Estimated by a model fitted to DFT

According to ML-r²SCAN+rVV10, platinum (100) on platinum monogermanide (011) has a work of separation per unit area of 3.4 J/m^2. At the ML-r²SCAN+rVV10 level, V3B2 (201) on sodium chloride (100) (remark: this method failed a lab check: work of separation) shows a work of separation per unit area of 0.6 J/m^2. At the ML-r²SCAN+rVV10 level, Pb(111) on KTaO3(110) (cubic perovskite structure) (remark: this method failed a lab check: a work of adhesion's change between two substrates) shows an interface separation energy of 0.4 J/m^2. At the ML-r²SCAN+rVV10 level, niobium ditelluride (20-1) on cadmium chloride (0001) (remark: this method failed a lab check: work of separation) shows a work of separation per unit area of 0.3 J/m^2. According to ML-r²SCAN+rVV10, barium orthostannate (001) on gallium germanium telluride (0001) has a work of separation per unit area of 0.3 J/m^2. According to ML-r²SCAN+rVV10, Pd2Ge (11-21) on TbNiSb (110) (remark: this method failed a lab check: work of separation) has a work of separation per unit area of 2.1 J/m^2. According to ML-r²SCAN+rVV10, I-42m V3S(110) on Cmcm CaSO4(010) (remark: this method failed a lab check: work of separation) has a work of separation per unit area of 0.6 J/m^2. According to ML-r²SCAN+rVV10, iridium (111) deposited on thorium dioxide (110) (remark: this method failed a lab check: a work of adhesion's change between two substrates) has an interface separation energy of 1.4 J/m^2. According to ML-r²SCAN+rVV10, AlInAs2 (112) [zincblende (110)] on bismuth indate (100) has a work of separation per unit area of 1.5 J/m^2. At the ML-r²SCAN+rVV10 level, tantalum disilicide (10-11) on PtSn (10-11) shows a work of separation per unit area of 2.9 J/m^2. According to ML-r²SCAN+rVV10, nickel monoboride (110) on magnesium iodide (01-11) (remark: this method failed a lab check: work of separation) has a work of separation per unit area of 0.9 J/m^2. At the ML-r²SCAN+rVV10 level, platinum (111) on magnesium metavanadate (001) (remark: this method failed a lab check: work of separation) shows a work of separation per unit area of 1 J/m^2. At the ML-r²SCAN+rVV10 level, calcium (001) deposited on PdCoO2 (01−11) (remark: this method has passed no lab check, and failed one on pairs that react) shows an interface separation energy of 3.3 J/m^2. According to ML-r²SCAN+rVV10, magnesium bromide (0001) on silica (110) [I-42d] has a work of separation per unit area of 0.2 J/m^2. According to ML-r²SCAN+rVV10, C2 Ni5Ge3(100) on Cmcm Nb2B3(010) has a work of separation per unit area of 4.7 J/m^2. At the ML-r²SCAN+rVV10 level, Pm-3m KMnF3(111) on P-3m1 MgBr2(0001) shows a work of separation per unit area of 0.2 J/m^2. According to ML-r²SCAN+rVV10, I4/mcm Hf2Si(211) on P4/mmm FePt(001) has a work of separation per unit area of 4.9 J/m^2. At the ML-r²SCAN+rVV10 level, PaAs (100) on V3B2 (201) shows a work of separation per unit area of 2.9 J/m^2. According to ML-r²SCAN+rVV10, iridium oxide (100) on ErNiSb (110) (remark: this method failed a lab check: work of separation) has a work of separation per unit area of 3.4 J/m^2. At the ML-r²SCAN+rVV10 level, Pm-3n V3Sn(100) on P63/mmc Os(0001) shows a work of separation per unit area of 4.7 J/m^2. According to ML-r²SCAN+rVV10, TiTc (111) on platinum (111) has a work of separation per unit area of 5.2 J/m^2. According to ML-r²SCAN+rVV10, actinium dihydride (110) on hexagonal lanthanum (0001) has a work of separation per unit area of 1.6 J/m^2. At the ML-r²SCAN+rVV10 level, I4/mmm TiAl3(001) on Cmcm InPO4(011) (remark: this method failed a lab check: work of separation) shows a work of separation per unit area of 2.1 J/m^2. According to ML-r²SCAN+rVV10, Nb4AlC3 (0001) on neodymium monoselenide (100) has a work of separation per unit area of 2 J/m^2. According to ML-r²SCAN+rVV10, P63/mcm Ti5Si3(10-11) on R-3m RbSmSe2(0001) (remark: this method failed a lab check: work of separation) has a work of separation per unit area of 0.5 J/m^2. According to ML-r²SCAN+rVV10, triclinic HZO (110) [baddeleyite (110)] on monoclinic zirconia (110) has a work of separation per unit area of 3.5 J/m^2. At the ML-r²SCAN+rVV10 level, nickel diantimonide (101) on HgCdTe2 (001) [zincblende (100)] (remark: this method failed a lab check: work of separation) shows a work of separation per unit area of 0.5 J/m^2. At the ML-r²SCAN+rVV10 level, P4/mmm NbIr(101) on Fm-3m Ag(110) shows a work of separation per unit area of 2.5 J/m^2. According to ML-r²SCAN+rVV10, silver (111) on gallium fluoride (0001) (remark: this method failed a lab check: work of separation) has a work of separation per unit area of 0.5 J/m^2. At the ML-r²SCAN+rVV10 level, Fm-3m CoSi2(110) on F-43m DyNiSb(100) (remark: this method failed a lab check: work of separation) shows a work of separation per unit area of 2.5 J/m^2. According to ML-r²SCAN+rVV10, strontium fluoride (110) on strontium pyrotantalate (010) has a work of separation per unit area of 1.4 J/m^2. At the ML-r²SCAN+rVV10 level, hafnium carbide (100) on copper disulfide (100) shows a work of separation per unit area of 1.2 J/m^2.